Read every value below as a machine-learned estimate of what the stated method would give, not as a calculation or measurement. Some random noise has been added.

Applied to an interface holding Zr at 12.9 atoms per nm² between W(110) and Nb<sub>2</sub>O<sub>5</sub>(111) (remark: not checked against measurements), ML-r2SCAN gives the relaxed work of separation (impurity left on the energetically preferred surface) as 2.2 J/m^2.
What does ML-r2SCAN give for the interfacial dopant segregation energy of a single O interstitial in the interfacial region of W/Si(110) (remark: an idealized interface)? about -0.8 eV.
The energy of segregation (dopant at the optimal interface site minus dopant in the semiconductor) that ML-r2SCAN assigns to Ga occupying one Si site at the boundary between Si(111) and a film of Ni<sub>3</sub>Ge (remark: an idealized interface) is -0.73 eV.
Property: neutral binding energy (referenced to the two isolated neutral defects, positive if pairing is favoured); system: 1L-MoTe<sub>2</sub> containing the Si-on-Mo substitution and W on the Te sublattice as nearest neighbours; ML-HSE06 value: about 2.0 eV.
Q: What is the ML-HSE06 attachment energy (one extra neutral interstitial joining a neutral cluster, positive if bound) for the Pt interstitial attached to the Mg3V cluster in diamond cubic silicon? A: 2.9 eV.
The relaxed separation work for Be(0001) on YB<sub>2</sub>(10-11) with 5.1 atoms/nm² of B trapped beneath the film (remark: this method has passed no lab check, and failed one on pairs that react), according to ML-r2SCAN+rVV10, is 2.4 J/m^2.
The table lists the ML-HSE06 binding energy (positive if they attract) (between neutral defects) for a Na_Ge-V_O pair in rutile GeO2 (No. 136) as 5.2 eV.
In the case of the As_S-Se_S associate in cubic ZnS, the binding energy of the complex (neutral defects, positive = bound) from ML-HSE06 is 0.71 eV.
Note on the Y(0001)/MgO(001) interface with 1.2e15 atoms/cm² of O (remark: not checked against measurements): interfacial work of separation (both surfaces relaxed, impurity retained by the one that binds it more strongly) with ML-r2SCAN is about 0.7 J/m^2.
If you need the total binding energy for a cluster of one Bi and one N substituted next to a vacancy in diamond-cubic germanium (remark: all defects neutral), ML-HSE06 gives about 3.2 eV.
ML-r2SCAN puts the energy of segregation (dopant at the optimal interface site minus dopant in the semiconductor) for one Co atom in an interstitial position at the boundary between Ge(001) and a film of Hf<sub>5</sub>Si<sub>3</sub> (remark: an idealized interface) at -1.9 eV.
The entry for the Al_i defect held at a monovacancy with three Bi substituted in its first shell in diamond cubic Si records the ML-HSE06 interstitial trapping energy (energy before capture minus energy after, neutral charge states throughout) as 2.58 eV.
What does ML-HSE06 give for the E_bind for neutral defects (isolated defects minus complex) of a Bi–Sr defect pair (Bi_Si–Sr_Si) in 3C-SiC? about 1.9 eV.
This section concerns a layer of RuAl(110) on a substrate of NiGe(011) with 2.1 atoms of H per square nanometre sandwiched between them (remark: not checked against measurements), whose work of adhesion (energy per area to part the interface into relaxed surfaces, leaving the impurity where the energy is lower) in ML-r2SCAN is 2.48 J/m^2.
The ML-HSE06 data give the binding energy (positive if they attract) (between neutral defects) for Cl on Si's site next to Ge on Si's site in diamond cubic Si (Fd-3m) as 0.31 eV.
Within ML-HSE06, the Eb (neutral defects, > 0 is attractive) for a nearest-neighbor H_F–P_F pair in CaF2 (Fm-3m) comes to 1.59 eV.
